Q: What does ML-DFT (r2SCAN) give for amorphous Al–Si–O–N (20.6 at.% Al, 19.1 at.% Si, 42.8 at.% O and 17.5 at.% N) (remark: a learned potential made the glass)?
A: The estimated gap with tail states is 3.5 eV.

Q: What does ML-r²SCAN+rVV10 give for monoclinic C10H8Cl2I2N2Pt (space group C2/c, no. 15)?
A: The mean electron effective mass is 4 m_e.

Q: What does ML-DFT (r2SCAN) give for tetragonal Ca2NbIr4Si3 (calcium niobium iridium silicide) (space group P-4m2, no. 115)?
A: The shear modulus is 62 GPa.

Q: What does ML-r²SCAN+rVV10 give for amorphous Ti20.5Bi15.4O64.1 (remark: a learned potential made the glass)?
A: The Young's modulus is 82 GPa.

Q: What does ML-r²SCAN+rVV10 give for the tetragonal Mo2B(001)/cubic MnS(100) interface (remark: this method failed a lab check)?
A: The work of separation is 2.7 J/m².

Task: estimate the ML-DFT (r2SCAN) result for a CaAu/a-SiO2 gate stack (remark: a learned potential made the glass).
Answer: unrelaxed work of separation 1.9 J/m²

Q: What does ML-DFT (r2SCAN) give for a neutral O vacancy in H2ZrTeO6 (space group R3) (O-rich)?
A: The formation energy is 2.2 eV.

Q: What does ML-hybrid DFT (HSE06) give for amorphous GeSiS (atomic ratio Ge:Si:S = 5:18:77) (remark: a learned potential made the glass)?
A: The estimated gap without tail states is 3.5 eV.